ML estimates for possibly hypothetical materials.

With ML-r2SCAN+rVV10, we obtain for non-crystalline As15Se13Te72 (remark: a learned potential made the glass) a Young's modulus of elasticity of 18 GPa.
With ML-r2SCAN+rVV10, we obtain for amorphous Ti77Zr23 oxide (remark: a learned potential made the glass) a Young's modulus of elasticity of 128 GPa.
Calculations on non-crystalline Zn0.36In0.34Zr0.18Ga0.12O1.41 with ML-r2SCAN+rVV10 (remark: a learned potential made the glass) yield a Young's modulus of elasticity of 107 GPa.
Calculations on amorphous Zn44Sn29As27 oxide with ML-r2SCAN+rVV10 (remark: a learned potential made the glass) yield a Young's modulus of elasticity of 93 GPa.
Calculations on amorphous Si72Ni28 oxide with ML-r2SCAN+rVV10 (remark: a learned potential made the glass) yield a Young's modulus of elasticity of 66 GPa.
Calculations on amorphous Pb67Ti33 oxide with ML-r2SCAN+rVV10 (remark: a learned potential made the glass) yield a Young's modulus of elasticity of 40 GPa.
Calculations on non-crystalline Y0.9Ti0.1OxNy (N/(N+O) = 0.47) with ML-r2SCAN+rVV10 (remark: a learned potential made the glass) yield a Young's modulus of elasticity of 107 GPa.
With ML-r2SCAN+rVV10, we obtain for non-crystalline Nb0.64Lu0.31Zr0.05O2.165 (remark: a learned potential made the glass) a Young's modulus of elasticity of 85 GPa.
With ML-r2SCAN+rVV10, we obtain for amorphous Al46Si34Hf20 oxynitride with 50% N (remark: a learned potential made the glass) a Young's modulus of elasticity of 174 GPa.
With ML-r2SCAN+rVV10, we obtain for non-crystalline Ge13Sb49Se38 (remark: a learned potential made the glass) a Young's modulus of elasticity of 26 GPa.
Calculations on non-crystalline B40Fe35Y10Zr15 with ML-DFT-r2SCAN (remark: a learned potential made the glass; the modulus is about 15% above a fully relaxed glass's) yield a Young's modulus of elasticity of 146 GPa.
With ML-DFT-r2SCAN, we obtain for amorphous W39Co34B20P7 (remark: a learned potential made the glass; the modulus is about 15% above a fully relaxed glass's) a Young's modulus of elasticity of 233 GPa.